ML-DD-r2SCANH with spin-orbit coupling predicts that Ca3SnGe2Au3Se6 (P63mc) has a predicted energy band gap of 0.52 eV.
ML-hybrid DFT (HSE06) gives K₃Ga₂RhO₆ (No. 12) a predicted energy band gap of 4.11 eV.
ML-G0W0 with spin-orbit coupling gives Cd3Si3Sb3AsP2 (Cc) a predicted energy band gap of 1.21 eV.
ML-hybrid DFT (HSE06) gives Rb2KAlSb2 (Ibam) a predicted energy band gap of 1.55 eV.
ML-hybrid DFT (HSE06) predicts that Cd₂Sr₄Al₃Sb₃O₁₈ (No. 139) has a predicted energy band gap of 3.45 eV.
ML-hybrid DFT (HSE06) gives Sn₆Ge₉O₁₀F₁₀ (No. 6) a predicted energy band gap of 3.14 eV.
ML-hybrid DFT (HSE06) predicts that Rb₄MnTe₃ (No. 9) has a predicted energy band gap of 2.73 eV.
ML-hybrid DFT (HSE06) gives Cu₅Ru₅Se₆O₉ (No. 70) a predicted energy band gap of 0.00 eV.
ML-GW (G₀W₀@HSE06) gives InCu2Sn2Hg2AuS8 (I-4) a predicted energy band gap of 0.63 eV.
ML-DD-RSH-CAM with spin-orbit coupling predicts that SrYGaO4 (Pnma) has a predicted energy band gap of 6.92 eV.
ML-DD-r2SCANH with spin-orbit coupling gives Ag₃SbS₄ (No. 61) a predicted energy band gap of 1.47 eV.
ML-hybrid DFT (HSE06) predicts that Al₂Bi₂C₄P₂H₁₆S₇ (No. 15) has a predicted energy band gap of 3.36 eV.
ML-hybrid DFT (HSE06) gives Ca₄TiSb₄ (No. 218) a predicted energy band gap of 1.34 eV.
ML-hybrid DFT (HSE06) gives AlP₃O₆N₂ (No. 5) a predicted energy band gap of 6.91 eV.
ML-GW (G₀W₀@r2SCAN) gives Be₂PtO₄ (No. 55) a predicted energy band gap of 3.56 eV.
ML-hybrid DFT (HSE06) gives CaPb₃Br₈ (No. 197) a predicted energy band gap of 4.07 eV.